| Compound | Space group | System | Theory | WF [eV] |
|---|---|---|---|---|
| Sc12Fe6Al | Im-3 | (110) surface | ML-r2SCAN | 3.41 |
| Pd2GaAl8 | C2/m | (010) surface | ML-r2SCAN | 4.44 |
| Ta₂CoAl₃(0001) | R3̄m | - | ML-r2SCAN | 4.22 |
| ScV₂Al₃(151) | Cmmm | - | ML-r2SCAN | 3.93 |